Machine-learning estimates, not calculations

[ML-estimated r2SCAN+rVV10] L-Mg₂NF(001)/cubic MgAl₂O₄(100): ideal work of separation = 1.6 J m-2
[ML-estimated r2SCAN+rVV10] tetragonal ZrAl₃(001)/cubic NiAl(110): ideal work of separation = 3.01 J m-2
[ML-estimated r2SCAN+rVV10] tetragonal CuGaS₂(110)/fluorite CaF₂(110): ideal work of separation = 0.77 J m-2
[ML-estimated r2SCAN+rVV10] orthorhombic YSi(001)/hexagonal MoS₂(0001) (remark: this method failed a lab check: work of separation): ideal work of separation = 0.91 J m-2
[ML-estimated r2SCAN+rVV10] marcasite-type CuSe₂(010)/B₂₇-TiB(001): ideal work of separation = 3.26 J m-2
[ML-estimated r2SCAN+rVV10] CoAl(110) on TiC(110) (rock salt structure) (remark: this method has passed no lab check, and failed one on pairs that react): ideal work of separation = 4.15 J m-2
[ML-estimated r2SCAN+rVV10] In(101)–BaO(001) interface (remark: this method failed a lab check: a work of adhesion's change between two substrates): ideal work of separation = 0.74 J m-2
[ML-estimated r2SCAN+rVV10] pyrochlore Ca₂Nb₂O₇(110)/monoclinic HfS₃(001): ideal work of separation = 0.27 J m-2
[ML-estimated r2SCAN+rVV10] L12 CuAu₃(110)/hexagonal Mg(101̄1): ideal work of separation = 2.85 J m-2
[ML-estimated r2SCAN+rVV10] Ir(111)–ZrN(110) interface (remark: this method has passed no lab check, and failed one on pairs that react): ideal work of separation = 3.93 J m-2
[ML-estimated r2SCAN+rVV10] orthorhombic Hf₃AlN(001)/tetragonal Sn(100): ideal work of separation = 2.47 J m-2
[ML-estimated r2SCAN+rVV10] fcc Pt(100)/orthorhombic BaCl₂(001) (remark: this method failed a lab check: work of separation): ideal work of separation = 0.81 J m-2